Surrogate-model predictions

crystal, method, remark, result
Im-3m Li(100) on P42/nmc ZrO2(001), ML-estimated r2SCAN+rVV10, this method failed a lab check: work of separation, work of separation per unit area 1.39 J m-2
Pb(111) on BN(110) (zinc blende type), ML-estimated r2SCAN+rVV10, this method failed its lab check, interface separation energy 0.61 J m-2
R-3c Zr3O(0001) on Fm-3m Pt(100), ML-estimated r2SCAN+rVV10, -, work of separation per unit area 6.57 J m-2
K2PdCl4(001) (P4/mmm) covered by RuO2(110) (P4_2/mnm), ML-estimated r2SCAN+rVV10, this method failed a lab check: work of separation, work of separation per unit area 0.32 J m-2
Bi(0001) on rock salt-type KBr(001), ML-estimated r2SCAN+rVV10, this method failed a lab check: a work of adhesion's change between two substrates, interface separation energy 0.24 J m-2
Fm-3m Ir2P(111) on P63/mmc K3Sb(0001), ML-estimated r2SCAN+rVV10, this method failed a lab check: work of separation, work of separation per unit area 1.08 J m-2
Bi2Ru2O7(100) (Fd-3m) covered by NbN(100) (Fm-3m), ML-estimated r2SCAN+rVV10, -, work of separation per unit area 2.62 J m-2
Ba2BiSbO6(11-20) (R-3) covered by ZrTe(10-10) (P-6m2), ML-estimated r2SCAN+rVV10, this method failed a lab check: work of separation, work of separation per unit area 0.43 J m-2
Ag2BaSnSe4(001) (I222) covered by HfSi2(001) (Cmcm), ML-estimated r2SCAN+rVV10, this method failed a lab check: work of separation, work of separation per unit area 1.19 J m-2
Cmcm ZrSi2(010) on Pnma PtGe(011), ML-estimated r2SCAN+rVV10, -, work of separation per unit area 2.78 J m-2
MgAl2O4(100) (Fd-3m) covered by Ta2B(001) (I4/mcm), ML-estimated r2SCAN+rVV10, this method failed a lab check: work of separation, work of separation per unit area 2.92 J m-2
VNi3(001) (I4/mmm) covered by Ti2N(110) (P4_2/mnm), ML-estimated r2SCAN+rVV10, -, work of separation per unit area 4.4 J m-2
I4/mcm Zr2Ni(101) on I4/mmm Hf3Te2(001), ML-estimated r2SCAN+rVV10, -, work of separation per unit area 1.36 J m-2
V2GaC(0001) (P6_3/mmc) covered by WB2(10-12) (P6_3/mmc), ML-estimated r2SCAN+rVV10, -, work of separation per unit area 5.22 J m-2
SrZrO3(100) (Pm-3m) covered by Pd4Se(001) (P-42_1c), ML-estimated r2SCAN+rVV10, this method failed a lab check: work of separation, work of separation per unit area 1.44 J m-2
ScAuSn(110) (F-43m) covered by Rb2Se(110) (Fm-3m), ML-estimated r2SCAN+rVV10, -, work of separation per unit area 0.89 J m-2
CuAu(101) (P4/mmm) covered by Hf3Ge2(100) (P4/mbm), ML-estimated r2SCAN+rVV10, -, work of separation per unit area 3.09 J m-2
Pt(110) (Fm-3m) covered by Ga(001) (Cmce), ML-estimated r2SCAN+rVV10, -, work of separation per unit area 4.25 J m-2
TiRu(111) (Pm-3m) covered by PtSn(10-11) (P6_3/mmc), ML-estimated r2SCAN+rVV10, -, work of separation per unit area 3.92 J m-2
Ce(111) on FeSi-type CoSi(110), ML-estimated r2SCAN+rVV10, "this method has passed no lab check, and failed one on pairs that react", interface separation energy 3.2 J m-2
LaTe(100) (Fm-3m) covered by RuAl(100) (Pm-3m), ML-estimated r2SCAN+rVV10, -, work of separation per unit area 3.18 J m-2
Nb4N5(001) (I4/m) covered by Ti5Si4(101) (P4_12_12), ML-estimated r2SCAN+rVV10, -, work of separation per unit area 2.73 J m-2
ZnAl2S4(111) (Fd-3m) covered by CrGeTe3(0001) (R-3), ML-estimated r2SCAN+rVV10, -, work of separation per unit area 0.56 J m-2
Fm-3m HfO2(110) on Pm-3m CsAu(110), ML-estimated r2SCAN+rVV10, -, work of separation per unit area 0.66 J m-2